Estimates, from a fitted model

Columns: ML-estimated band gap [electron volts]; ML-estimated Debye θ [K]; ML-estimated incompressibility [GPa]
In₀.₆₂Ga₀.₃₈As: 0.66 267 64
GdSeF: 2.53 291 86
ZnOAs₀.₀₄₈P₀.₀₃₂: 3.18 412 133
Tl2Ni5AsS7: 1.02 243 58
CdO0.6Se0.4 [P63mc]: 1.42 207 81
Sr₂.₂₅La₀.₇₅Bi₁.₀₆N₀.₉₇O₀.₀₅: 0.64 240 51
CuGa0.95Al0.05Se2: 1.72 264 68
Na₃GaH₆: 4.26 376 19.1
tetragonal CrSbYO₄Cl [P4/mmm]: 1.99 390 89
Sr₁.₉₉Ca₀.₀₁NiWO₆: 3.18 420 153
Sn₂AuS₂I₃: 1.73 129 18.3
TiP2H2O6: 3.79 377 24.2
Cu₂ZnSn₀.₈₈Ge₀.₁₂S₄: 1.55 314 72
Fe₀.₄₁V₁.₅₉O₃: 0.91 539 181
RbAsS₆: 2.42 190 13.1
NC₀.₉₇₀₂Ba₀.₀₀₉₈: 4.97 1346 290
cubic Fe₁.₇Ga₀.₃SiO₄ [Fd3̄m]: 2.61 608 204
BaZn₁.₈₄Mg₀.₁₆As₂: 0.49 272 55
EuHgGeTe4 [Ama2]: 1.20 140 27.7
RbSrAs: 1.09 176 24.8
Ga(BrO3)3: 4.85 262 25.8
Cl₀.₉₂₁₅Br₀.₀₄₈₅S₂: 2.52 171 9.4
As₀.₀₉P₀.₉₁: 0.44 304 26.8
K₀.₉₂Cs₀.₀₈SbSe₂: 1.51 154 17.5